Learned estimates of DFT results for materials that may not exist

When ZrBi2 (Fddd) is calculated with ML-r²SCAN, the smallest intraband plasma frequency is 2.03 eV.
When Y$_{4}$Zn$_{3}$ (R$\bar{3}$m) is calculated with ML-r²SCAN, the smallest intraband plasma frequency is 2.33 eV.
When Ni$_{5}$AgGa$_{4}$ (P4/mmm) is calculated with ML-r²SCAN, the smallest intraband plasma frequency is 5.37 eV.
We ran ML-r²SCAN on FeRh$_{5}$ (C2/m) and found that its smallest intraband plasma frequency is 3.56 eV.
We ran ML-r²SCAN on Ba$_{4}$Al$_{3}$Sn (Pmm2) and found that its smallest intraband plasma frequency is 0.77 eV.
We ran ML-r²SCAN on La$_{6}$Mg$_{5}$In$_{10}$Ag$_{12}$ (I4/mmm) and found that its smallest intraband plasma frequency is 2.38 eV.
When Mg2CoAl8 (P4/mmm) is calculated with ML-r²SCAN, the smallest intraband plasma frequency is 4.77 eV.
When La$_{2}$Ag$_{2}$In (P4/mbm) is calculated with ML-r²SCAN, the smallest intraband plasma frequency is 2.94 eV.
We ran ML-r²SCAN on Ca$_{2}$LaAg$_{2}$Sn$_{2}$ (R$\bar{3}$m) and found that its smallest intraband plasma frequency is 2.02 eV.
When Ag6TiAu (P4/mmm) is calculated with ML-r²SCAN, the smallest intraband plasma frequency is 3.20 eV.
We ran ML-r²SCAN on Zn$_{2}$Cu$_{5}$Sb$_{2}$Pt$_{5}$ (P4/mmm) and found that its smallest intraband plasma frequency is 4.22 eV.
When Zr$_{2}$Ca$_{2}$InAl (P$\bar{6}$m2) is calculated with ML-r²SCAN, the smallest intraband plasma frequency is 1.22 eV.
We ran ML-r²SCAN on IrPtZn$_{4}$ (P6/mmm) and found that its smallest intraband plasma frequency is 4.68 eV.
When In$_{3}$Ni$_{3}$Ag$_{4}$B$_{2}$ (Pm) is calculated with ML-r²SCAN, the smallest intraband plasma frequency is 3.52 eV.
When Y2Fe3Co2Ni2Pt3 (P21/m) is calculated with ML-r²SCAN, the smallest intraband plasma frequency is 3.11 eV.
When La$_{4}$GaCo$_{2}$Pd$_{4}$ (C2/c) is calculated with ML-r²SCAN, the smallest intraband plasma frequency is 1.72 eV.
When HfMn$_{2}$IrN (P4/mmm) is calculated with ML-r²SCAN, the smallest intraband plasma frequency is 3.04 eV.
We ran ML-r²SCAN on CaLiCuIn$_{2}$ (I$\bar{4}$m2) and found that its smallest intraband plasma frequency is 5.71 eV.
When LaTi$_{3}$As$_{2}$P$_{2}$ (P3m1) is calculated with ML-r²SCAN, the smallest intraband plasma frequency is 1.91 eV.
When LaCa$_{2}$Ag$_{9}$ (R$\bar{3}$m) is calculated with ML-r²SCAN, the smallest intraband plasma frequency is 3.36 eV.
We ran ML-r²SCAN on SrTi3Ag3BiP (P4/mmm) and found that its smallest intraband plasma frequency is 1.10 eV.
We ran ML-r²SCAN on Hf$_{3}$Cu$_{4}$As$_{4}$ (Immm) and found that its smallest intraband plasma frequency is 3.09 eV.
We ran ML-r²SCAN on Co2Rh2Tb (Cmc21, orthorhombic) and found that its smallest intraband plasma frequency is 2.25 eV.
We ran ML-r²SCAN on TiTa2 (Fmmm) and found that its smallest intraband plasma frequency is 4.62 eV.
We ran ML-r²SCAN on VZn$_{8}$ (I4/mmm) and found that its smallest intraband plasma frequency is 3.67 eV.
We ran ML-r²SCAN on lanthanum tristannide (LaSn$_{3}$) (R$\bar{3}$m) and found that its smallest intraband plasma frequency is 4.24 eV.
When Zr2CI2 (P-3m1) is calculated with ML-r²SCAN, the smallest intraband plasma frequency is 0.62 eV.
When LaPt2GaSn (P4/nmm) is calculated with ML-r²SCAN, the smallest intraband plasma frequency is 2.62 eV.
When Zr$_{3}$Co$_{2}$Ga$_{3}$ (I4/mmm) is calculated with ML-r²SCAN, the smallest intraband plasma frequency is 1.84 eV.
When Ba$_{5}$Ag$_{2}$Ga (I4/mcm) is calculated with ML-r²SCAN, the smallest intraband plasma frequency is 1.49 eV.
We ran ML-r²SCAN on Ti$_{12}$In$_{3}$Sn (Pmmm) and found that its smallest intraband plasma frequency is 2.14 eV.
We ran ML-r²SCAN on Sc$_{5}$Al$_{4}$Co (P4/mmm) and found that its smallest intraband plasma frequency is 2.46 eV.